GaSb/Ga0.0625Al0.9375P heterojunction, pseudomorphic on Al0.5625Ga0.4375As(110); ML-HSE06+SOC; predicted energy gap of GaSb: 0.319 eV
cubic ordered LiSi0.5Ge0.5 [Fm-3m, cubic]; ML-r2SCAN; R_min at the reflectivity dip: 54.3 %